| Formula | Theory | Remark | Formation energy per atom [eV atom⁻¹] |
|---|---|---|---|
| amorphous C25Si32Mg15N28 at 3.048 g/cm³ | ML-r2SCAN+rVV10 | a learned potential made the glass | -0.45 |
| melt-quenched amorphous 85.4SiO2·10.4ZrO2·4.2Na2O | ML-r2SCAN+rVV10 | a learned potential made the glass | -3.00 |
| amorphous Ta43Fe35Si22 oxynitride with 12% N | ML-r2SCAN+rVV10 | a learned potential made the glass | -2.54 |
| melt-quenched amorphous Ta19Te81 | ML-r2SCAN+rVV10 | a learned potential made the glass | -0.14 |
| melt-quenched amorphous 81.8In2O3·18.2TiO2 | ML-r2SCAN+rVV10 | a learned potential made the glass | -1.96 |
| a-Fe54Al42Cr4 | ML-r2SCAN | a learned potential made the glass | -0.04 |
| amorphous Zr57Si36Mg7 oxide | ML-r2SCAN+rVV10 | a learned potential made the glass | -3.35 |
| amorphous B65Ba20Si15 oxide | ML-r2SCAN+rVV10 | a learned potential made the glass | -2.80 |
| a-Fe81Nb4B15 | ML-r2SCAN | a learned potential made the glass | 0.06 |
| melt-quenched amorphous Ga7Ge41Se34S18 | ML-r2SCAN+rVV10 | a learned potential made the glass | -0.22 |
| a-Cu42Ni39Ta19 | ML-r2SCAN | a learned potential made the glass | 0.00 |
| melt-quenched amorphous Si6B12C76N6 (mass density 3.133 g cm⁻³) | ML-r2SCAN+rVV10 | a learned potential made the glass | 0.46 |
| a-Co82Ta4Ir3B11 | ML-r2SCAN | a learned potential made the glass | 0.06 |
| melt-quenched amorphous Si23C66N11 (mass density 2.040 g cm⁻³) | ML-r2SCAN+rVV10 | a learned potential made the glass | 0.37 |
| melt-quenched amorphous 28.2In2O3·50ZnO·11.5SnO2·10.3HfO2 | ML-r2SCAN+rVV10 | a learned potential made the glass | -1.90 |
| amorphous Mo62N38 | ML-r2SCAN | a learned potential made the glass | -0.16 |
| amorphous Si29As8Te46S17 | ML-r2SCAN+rVV10 | a learned potential made the glass | -0.12 |
| a-Ta67Ni18La15 | ML-r2SCAN | a learned potential made the glass | 0.14 |
| a-Pb70Ge12As18 | ML-r2SCAN+rVV10 | a learned potential made the glass | 0.03 |
| melt-quenched amorphous 37.9Ta2O5·62.1TiO2 | ML-r2SCAN+rVV10 | a learned potential made the glass | -3.13 |
| amorphous Zn77Ba23 oxide | ML-r2SCAN+rVV10 | a learned potential made the glass | -1.87 |
| melt-quenched amorphous 70Nb2O5·30K2O | ML-r2SCAN+rVV10 | a learned potential made the glass | -2.77 |
| amorphous Si84La16 oxynitride with 71% N | ML-r2SCAN+rVV10 | a learned potential made the glass | -1.72 |
| a-Fe66Ta4B30 | ML-r2SCAN | a learned potential made the glass | -0.02 |
| melt-quenched amorphous Ge26As29Te45 | ML-r2SCAN+rVV10 | a learned potential made the glass | 0.08 |
| amorphous Ni36Ti52Co12 | ML-r2SCAN | a learned potential made the glass | -0.23 |
| amorphous Ti69Nb18N13 oxide | ML-r2SCAN+rVV10 | a learned potential made the glass | -3.04 |
| melt-quenched amorphous 27.5Ta2O5·25.2Al2O3·47.3SrO | ML-r2SCAN+rVV10 | a learned potential made the glass | -3.22 |
| amorphous Fe84Hf7B5Co4 | ML-r2SCAN | a learned potential made the glass | 0.08 |
| a-Ta56Cu19Y11B14 | ML-r2SCAN | a learned potential made the glass | 0.06 |
| amorphous Ti55Y23Si12Mo10 oxide | ML-r2SCAN+rVV10 | a learned potential made the glass | -3.30 |
| melt-quenched amorphous Si0.6Al0.4O0.826N0.649 | ML-r2SCAN+rVV10 | a learned potential made the glass | -2.15 |